Estimates, from a fitted model

For each compound: ML-estimated microhardness [HV]; ML-estimated thermal conductivity k [W/(m K)]; ML-estimated elastic modulus [GPa]; ML-estimated bulk modulus K [GPa]
CeEuAgS<sub>3</sub>: 200 1.1 73 58
Ge<sub>4</sub>ScSi: 470 24 130 90
HfNiTa<sub>2</sub>: 739 16 160 170
Te<sub>0.71</sub>Se<sub>0.29</sub>: 90 1.4 39 19
Ti<sub>0.14</sub>V<sub>0.86</sub>C: 3500 26 470 280
Be<sub>6</sub>AsS<sub>4</sub>Cl<sub>7</sub>: 200 2.2 28 19
Mg<sub>0.96</sub>Cu<sub>0.04</sub>F<sub>2</sub>: 550 10 130 100
NdMn<sub>2</sub>P<sub>3</sub>S<sub>5</sub>: 340 1.5 72 51